All values below are estimates from a machine-learned model of what the named method would give, not calculations or measurements. Some random noise has been added.

The ML-predicted DFT-r2SCAN value of the relaxed separation energy per unit area for an overlayer of TiN(001) on OsO₂(110) (rutile structure) with 5.0 N atoms per square nanometre at the buried interface (remark: not checked against measurements) is 1.6 J m-2.
Using ML-predicted DFT-r2SCAN, we find that the relaxed film-substrate work of separation for a film of Ni(001) on PtCoO₂(011̄2) (delafossite structure) with F at a coverage of 0.45 ML at the interface (remark: not checked against measurements) is about 0.98 J m-2.
Based on ML-predicted DFT-r2SCAN, the work of separation after relaxation for ZrO2-terminated BaZrO₃(001) (cubic perovskite structure) coated with Os(0001), with N at an areal density of 6.6 nm^-2 at the boundary (remark: not checked against measurements) is estimated at about 0.5 J m-2.
At the ML-predicted DFT-r2SCAN level, the segregation energy per atom (most stable interface position minus a position inside the semiconductor) for the C_i defect placed at the NbSi₂-on-SiGe(110) interface (remark: an idealized interface) is -1.37 eV.
The ML-predicted DFT-HSE06 result for the binding energy of the complex for neutral pair from neutral constituents (positive means attraction) of a pair made of a vacant B site and an Ag-on-B substitution in cubic BAs (#216) is about 2.33 eV.
The predicted complex binding energy for neutral defects (positive = bound) for the Zr–vacancy complex (Zrᵢ–V(O)) in fluorite CeO₂, using ML-predicted DFT-HSE06, is 1.4 eV.
The value we adopt for the ML-predicted DFT-HSE06 pairing energy (neutral defects, isolated defects minus complex) of Ag replacing Zn complexed with a S vacancy in zinc-blende ZnS (F-43m) is 3.86 eV.
Density functional theory with ML-predicted DFT-HSE06 puts the pair binding energy for neutral defects (isolated defects minus complex) for the Mo interstitial neighboring the Mo interstitial (Mo_i–Mo_i) in diamond cubic elemental silicon at 0.9 eV.
ML-predicted DFT-HSE06 puts the pair binding energy (neutral pair from neutral constituents, positive means attraction) for a complex of Se on the O site and Sc on the Ti site (Se$_{O}$–Sc$_{Ti}$) in rutile TiO$_{2}$ at about 0.5 eV.
ML-predicted DFT-r2SCAN | Bi occupying one Ge site located at the Ge(100)/Ti₀.₈Zr₀.₂O₂ boundary (remark: an idealized interface; a learned potential made the glass) | segregation energy (final minus initial energy as the dopant leaves the semiconductor interior for the best interface site) | about 0.0 eV
